# Values estimated by a neural network

We ran ML-GGA-PBEsol on orthorhombic V3WN4 in Pmmm and found that its resistivity ρ at 300 K is 18 μΩ-cm.

We ran ML-GGA-PBEsol on trigonal Ta2AlZn3W5 in P-3m1 and found that its resistivity ρ at 300 K is 30 μΩ-cm.

When Y6P5Se in C2/m is calculated with ML-GGA-PBEsol, the resistivity ρ at 300 K is 16 μΩ-cm.

We ran ML-PBEsol + spin-orbit coupling on hexagonal LaPtCu in P63/mmc and found that its resistivity ρ at 300 K is 27 μΩ-cm.

When trigonal Ni2Cu2Si in P-3m1 is calculated with ML-r²SCAN, the resistivity ρ at 300 K is 6 μΩ-cm.

We ran ML-r²SCAN on tetragonal CsIrPtSi2 in I-4m2 and found that its resistivity ρ at 300 K is 23 μΩ-cm.

When hexagonal Hf3Se4 in P63/m is calculated with ML-r²SCAN, the resistivity ρ at 300 K is 80 μΩ-cm.

We ran ML-r²SCAN on Y2HfTi5Zn4 in P63/mmc and found that its resistivity ρ at 300 K is 126 μΩ-cm.

We ran ML-GGA-PBEsol on cubic TiSi7SbPRu4 in P-43m and found that its resistivity ρ at 300 K is 51 μΩ-cm.

We ran ML-r²SCAN on tetragonal RuIr2Sn7 in I4/mmm and found that its resistivity ρ at 300 K is 30 μΩ-cm.

We ran ML-GGA-PBEsol on orthorhombic Sc5PS4 in Immm and found that its resistivity ρ at 300 K is 22 μΩ-cm.

We ran ML-r²SCAN on tetragonal CaEu2Ga in P4/mmm and found that its resistivity ρ at 300 K is 47 μΩ-cm.